ML estimates for known or invented materials (not first-principles results)

Nb5Te8 (C2/m), (001) surface by an ML model of the study of adsorption in HSE06 (starting from r2SCAN+rVV10's structures) -> E_ads(S) from HSE06 -0.68 eV
GaTi₄B₃(112̄2) (P6₃/mmc) by an ML model of the study of adsorption in HSE06 (starting from r2SCAN's structures) -> E_ads(H) from HSE06 -1.28 eV
La2Pt3GeSi4 (P-4m2), (112) surface by an ML model of the study of adsorption in HSE06+D4 (starting from r2SCAN's structures) -> ΔE_ads(HCOO) at the HSE06-D4 level -2.79 eV
RuSi (P213), (100) surface by ML-RPBE -> H adsorption energy (RPBE) -0.15 eV
RbY3O5 (Pnma), (101) surface by an ML model of the study of adsorption in HSE06 (starting from r2SCAN's structures) -> ΔE_ads(NH₃) at the HSE06 level -0.96 eV
sodium silicide(100) (C2/c) by ML-RPBE -> H adsorption energy (RPBE) 0.56 eV
Hf₂GeC(0001) (P6₃/mmc) by ML-DFT-r2SCAN -> H adsorption energy (r2SCAN) -1.57 eV
Ti₂Zr₃Hf₇N₉(101̄) (C2/c) by ML-DFT-r2SCAN -> H adsorption energy (r2SCAN) -0.78 eV
Rh₅MnY₆(121) (Immm) by ML-DFT-r2SCAN -> H adsorption energy (r2SCAN) -0.90 eV
Ta6MoReSi16 (Pmma), (001) surface by ML-DFT-r2SCAN -> H₂O adsorption energy (r2SCAN) -0.64 eV
Sn₄Cu₄Zr₃(110) (I4̄2m) by ML-RPBE -> O adsorption energy (RPBE) -1.78 eV
Ga₂Ho₆La₂SeO₁₄(001) (C2/c) by an ML model of the study of adsorption in HSE06+D4 (starting from r2SCAN's structures) -> HSE06+D4 adsorption energy of fluorine -0.48 eV
praseodymium oxysulfide(103) (I4/mmm) by ML-RPBE -> N adsorption energy (RPBE) 1.78 eV
Y7Ni9P7 (C222), (010) surface by ML-RPBE -> O adsorption energy (RPBE) -1.68 eV
Ba₃Te₂(101̄1) (P6̄m2) by ML-DFT-r2SCAN -> CO adsorption energy (r2SCAN) -1.65 eV
Au₃Ca₂As(100) (Cmce) by ML-RPBE -> N adsorption energy (RPBE) 1.09 eV